Predictions of a model fitted to DFT for real and hypothetical materials (not simulated directly):

When tetragonal SrWO4 (001) grown on monoclinic TaON (100) is calculated with ML-r2SCAN+rVV10 (remark: this method failed a lab check), the ideal work of separation is 1.66 J/m^2.
We ran ML-r2SCAN+rVV10 on hexagonal Ti2GaN (0001) grown on cubic GaN (110) (remark: this method failed a lab check) and found that its ideal work of separation is 4.05 J/m^2.
We ran ML-r2SCAN+rVV10 on cubic TbTe (100) grown on orthorhombic Li3PO4 (101) (remark: this method failed a lab check) and found that its ideal work of separation is 0.43 J/m^2.
When tetragonal Nb3B2 (100) grown on hexagonal Ru (0001) is calculated with ML-r2SCAN+rVV10 (remark: this method failed a lab check), the ideal work of separation is 4.89 J/m^2.
We ran ML-r2SCAN+rVV10 on cubic MgRh2O4 (100) grown on cubic GeTe (100) (remark: this method failed a lab check) and found that its ideal work of separation is 2.25 J/m^2.
When cubic TiN (100) grown on cubic CaO (100), coincidence cell 2 is calculated with ML-r2SCAN+rVV10 (remark: this method failed a lab check), the ideal work of separation is 0.63 J/m^2.
We ran ML-r2SCAN+rVV10 on cubic Na2Te (111) grown on cubic Li2O (111) (remark: this method failed a lab check) and found that its ideal work of separation is 0.29 J/m^2.
When Fm-3m Pb(111) on Pm-3m BaSnO3(110) is calculated with ML-r2SCAN+rVV10 (remark: this method failed a lab check), the ideal work of separation is 0.93 J/m^2.
When cubic PbTe (100) grown on W (100) (Im-3m) is calculated with ML-r2SCAN+rVV10 (remark: this method failed a lab check), the ideal work of separation is 2.65 J/m^2.
We ran ML-r2SCAN+rVV10 on tetragonal Ba2HfS4 (001) grown on tetragonal TaO2 (100) (remark: this method failed a lab check) and found that its ideal work of separation is 0.85 J/m^2.
We ran ML-r2SCAN+rVV10 on R3m MoS2(0001) on Cmcm Ta3N5(110) (remark: this method failed a lab check) and found that its ideal work of separation is 0.46 J/m^2.
We ran ML-r2SCAN+rVV10 on orthorhombic BiVO4 (010) grown on trigonal PbSb2O6 (10-12) (remark: this method failed a lab check) and found that its ideal work of separation is 0.92 J/m^2.